According to ML-DFT-r2SCAN, CuNi11Mo12O48 [P1] has a distance to the next valence band of its spin of 0.36 eV.

At the ML-r2SCAN+U level, NiO$_{5}$SrV [#15] shows a distance to the next valence band of its spin of 0.05 eV.

According to ML-r2SCAN+U, B$_{2}$CrGaO$_{6}$ [#148] has a distance to the next valence band of its spin of 0.07 eV.

According to ML-r2SCAN+U, RbNaCrO4 [P21/m] has a distance to the next valence band of its spin of 0.00 eV.

According to ML-DFT-r2SCAN, Mg$_{2}$Ni$_{2}$Pa$_{2}$S$_{9}$Tl$_{2}$ [#194] has a distance to the next valence band of its spin of 0.00 eV.

According to ML-r2SCAN+U, Cd$_{2}$Fe$_{3}$O$_{24}$P$_{6}$V [#146] has a distance to the next valence band of its spin of 0.03 eV.

According to ML-r2SCAN+U, Ni$_{6}$O$_{8}$Po [#225] has a distance to the next valence band of its spin of 0.24 eV.

At the ML-DFT-r2SCAN level, AgNpO$_{8}$V$_{2}$ [#12] shows a distance to the next valence band of its spin of 0.16 eV.

At the ML-r2SCAN+U+rVV10 level, Br$_{6}$CoNi$_{2}$ [#162] shows a distance to the next valence band of its spin of 0.00 eV.

At the ML-DFT-r2SCAN level, O$_{5}$PuRbV [#15] shows a distance to the next valence band of its spin of 0.10 eV.

According to ML-DFT-r2SCAN, SrAsPOsO8 [P-3m1] has a distance to the next valence band of its spin of 0.21 eV.

According to ML-r2SCAN+U+rVV10, MnSn3(PO4)4 [Pm] has a distance to the next valence band of its spin of 0.66 eV.

According to ML-r2SCAN+U+rVV10, Rb4IrSbCl12 [Cmmm] has a distance to the next valence band of its spin of 0.09 eV.

According to ML-r2SCAN+rVV10, triclinic RbMoH2I8 [P-1, No. 2] has a distance to the next valence band of its spin of 0.04 eV.

According to ML-r2SCAN+rVV10, C$_{12}$H$_{28}$Cl$_{2}$NiN$_{4}$O$_{10}$ [#2] has a distance to the next valence band of its spin of 0.35 eV.

According to ML-DFT-r2SCAN, Cs2CoNpF8 [I-4m2] has a distance to the next valence band of its spin of 0.02 eV.